Estimates, from a fitted model

Each compound, then its ML-estimated thermal conductivity κ [W/(m K)]
ordered Ta₁.₅Nb₀.₅S₃, 4.54
Rb3BiSe3, 0.57
Hf3Ni3Sn4, 7.7
Bi6GeSe9.3S0.7, 0.58
VGdRbPS₆, 0.92
ZnSiP1.31As0.69 [I-42d], 12.3
Cr₂S₉, 3.82
Ag₈Dy₄Rb₂Se₁₁, 0.477
DySbPt, 3.16
Sb₁.₈Ga₀.₂O₅, 7.2
MoTaSe₅, 2.73
Ca₀.₃Sr₀.₇NiS₂O₈, 2.82
La₃Ga₅O₁₂, 4.62
NiBSb, 23.8
P₀.₇₄As₁.₂₆O₅ [R3c], 8.6
Ga₁.₃In₀.₇O₃, 10.5